According to ML-DFT (r2SCAN), the (100) surface of SnK2Te4 [P2_1/c] has a VBM depth below vacuum of 4.91 eV.
At the ML-DFT (r2SCAN) level, the (10-12) surface of WMgN2 [P6_3/mmc] shows a VBM depth below vacuum of 4.11 eV.
At the ML-DFT (r2SCAN) level, the (0001) surface of Ta3LaO9 [P6_3/m] shows a VBM depth below vacuum of 6.19 eV.
At the ML-DFT (r2SCAN) level, the (010) surface of Be2ZnSe3 [Imm2] shows a VBM depth below vacuum of 6.14 eV.
At the ML-DFT (r2SCAN) level, the (001) surface of ZnLiSiB6 [Cmce] shows a VBM depth below vacuum of 4.37 eV.
According to ML-DFT (r2SCAN), the (100) surface of BaGaCuO2(CrO3) [P4bm] has a VBM depth below vacuum of 4.58 eV.
At the ML-r2SCAN+rVV10 level, the (11-20) surface of ordered BaTe0.75S0.25 [R3m] shows a VBM depth below vacuum of 4.53 eV.
According to ML-r2SCAN+U, the (001) surface of Mg2Tm2K4Se3O4 [Cm] (remark: 4f levels left out) has a VBM depth below vacuum of 2.46 eV.
At the ML-r2SCAN+rVV10 level, the (110) surface of CuCaBaH5 [Ama2] shows a VBM depth below vacuum of 4.09 eV.
According to ML-DFT (r2SCAN), the (10-1) surface of BiGaTiS5 [P21/m] has a VBM depth below vacuum of 5.89 eV.
At the ML-DFT (r2SCAN) level, the (101) surface of SrNaCsSe3 [P4/nmm] shows a VBM depth below vacuum of 3.61 eV.
According to ML-r2SCAN+rVV10, the (101) surface of LiHCl2 [Cm] has a VBM depth below vacuum of 7.85 eV.
According to ML-r2SCAN+rVV10, the (11-20) surface of RuCaSb8F24 [R3m] has a VBM depth below vacuum of 5.30 eV.
According to ML-DFT (r2SCAN), the (10-13) surface of PtMg4N4 [P6_3mc] has a VBM depth below vacuum of 3.89 eV.
At the ML-DFT (r2SCAN) level, the (21-31) surface of Tl2AgAl3F12 [R-3m] shows a VBM depth below vacuum of 6.37 eV.
At the ML-DFT (r2SCAN) level, the (10-10) surface of RbLiSeO4 [P63] shows a VBM depth below vacuum of 6.28 eV.